Rough figures, taken from calculations and perturbed at random

When the S_As-Sn_Ga pair in zinc-blende GaAs is calculated with approximate HSE06, the transition level above valence band (+2/0) is 1.62 eV.
We ran approximate HSE06 on a C_N substitution in wurtzite GaN [P63mc] and found that its ε(+1/0) referenced to the valence band edge is 0.32 eV.
When Cl at an O site beside C on the O site in monoclinic ZrO2 is calculated with approximate HSE06 (remark: the host may rearrange around C_O–Cl_O(+7); C_O–Cl_O(+7) may not be converged; a level of C_O–Cl_O may be missing), the ε(+7/+4) − E_V is 2.66 eV.
When a vanadium dopant on a Si site complexed with a P dopant on a C site in 4H-carborundum [P63mc] is calculated with approximate hybrid DFT (HSE06), the transition level ε(+/0) measured from the VBM is 1.39 eV.